{"formula": "AlSi on amorphous SiO2", "xc": "ML-DFT (r2SCAN)", "remark": "a learned potential made the glass", "unrelaxed W_sep [J/m^2]": 1.12}
{"formula": "copper hafnium telluride (Cu4HfTe4)", "sg": "P-43m", "case": "(111)-oriented surface", "xc": "ML-DFT (r2SCAN)", "γ_surf [J/m^2]": 0.51}
{"formula": "MgSe0.5625S0.4375/MgSe heterojunction grown on Cd0.5625Mg0.4375S(001)", "xc": "ML-HSE06 + SOC", "remark": "this method failed a lab check", "valence band offset Ev(MgS0.4375Se0.5625) − Ev(MgSe) [eV]": -0.23}
{"formula": "La-Mg-Rh compound La2MgRh2", "sg": "P2_12_12_1", "xc": "ML-DFT (r2SCAN)", "free-carrier plasma frequency [eV]": 2.08}
{"formula": "In0.25Al0.75As0.1875P0.8125/ZnSe heterojunction grown on InAs0.125P0.875(001)", "xc": "ML-HSE06 + SOC", "remark": "this method failed a lab check", "valence band offset Ev(In0.25Al0.75As0.1875P0.8125) − Ev(ZnSe) [eV]": 0.23}
{"formula": "La-Mg compound La2Mg7", "sg": "R-3m", "case": "(10-11)-oriented surface", "xc": "ML-DFT (r2SCAN)", "vacuum work function [eV]": 3.24}
{"formula": "gallium aluminum nitride (Ga3AlN4)", "sg": "Cm", "case": "Si replacing Ga (Si_Ga), Δμ at the growth limit of lowest defect ΔHf", "xc": "ML-r2SCAN with HSE06 band edges", "remark": "further charges may be stable", "ΔHf (EF = E_VBM + Eg/2) [eV]": -0.53}
{"formula": "ZrO2 (110) (Fm-3m)/ScNiSb (100) (F-43m) interface", "xc": "ML-r2SCAN+rVV10 with HSE06 band edges", "valence band offset Ev(ZrO2) − Ev(ScNiSb) [eV]": -4.04}
{"formula": "Lu6In2MoAs2N(01-18) surface", "sg": "R3m", "xc": "ML-RPBE", "RPBE-calculated nitrogen adsorption energy ΔE_N* [eV]": -1.70}
{"formula": "β-Al0.75In0.5Ga0.75O3/β-Ga0.75Al1.25O3 heterojunction grown on β-Al0.5In0.25Ga1.25O3(001)", "xc": "an ML model of a dielectric-dependent hybrid + SOC", "remark": "this method failed a lab check", "conduction band offset Ec(β-Al1.25Ga0.75O3) − Ec(β-Al0.75In0.5Ga0.75O3) [eV]": 0.97}
{"formula": "AlSiS3", "sg": "R-3", "xc": "ML-hybrid DFT (HSE06)", "predicted E_gap [eV]": 3.30}
{"formula": "lithium strontium phosphide (LiSrP)", "sg": "P-6m2", "case": "Li interstitial (Li_i), Δμ at the growth limit of lowest defect ΔHf", "xc": "ML-r2SCAN+rVV10 with HSE06 band edges", "remark": "further charges may be stable", "ΔHf (EF = E_VBM + Eg/2) [eV]": 0.70}
{"formula": "amorphous Ni70Y18Ca12 oxide", "xc": "ML-r2SCAN+rVV10", "remark": "a learned potential made the glass", "per-atom formation energy [eV per atom]": -2.14}
{"formula": "lithium fluoride (LiF)", "sg": "R-3m", "xc": "ML-DFT (r2SCAN)", "E_form [eV per atom]": -3.09}
{"formula": "a-AlHfSiON (27.9 at.% Al, 8.6 at.% Hf, 2.8 at.% Si, 52.8 at.% O and 7.9 at.% N)", "xc": "ML-r2SCAN with HSE06's shift", "remark": "a learned potential made the glass; this method failed a lab check", "predicted optical gap E_opt from Tauc extrapolation [eV]": 4.99}
{"formula": "a-Se-S-Sn (16 at.% S and 9 at.% Sn, balance Se)", "xc": "ML-DFT (r2SCAN)", "remark": "a learned potential made the glass", "static relative permittivity εr": 8.4}